Properties predicted by machine learning for known or invented materials:

With ML-r²SCAN, we obtain for Zn₇Au₃ [P6₃mc] a states at Fermi level of 0.243 per eV per atom. Calculations on ordered Hf₀.₅Ti₀.₅Zn₃ [P4/mmm] with ML-r²SCAN yield a states at Fermi level of 0.555 per eV per atom. With ML-r²SCAN, we obtain for ScMn3Al2Cr6W3 [R3m] a states at Fermi level of 0.466 per eV per atom. Calculations on Ir2CuGa [Cmcm] with ML-r²SCAN yield a states at Fermi level of 0.70 per eV per atom.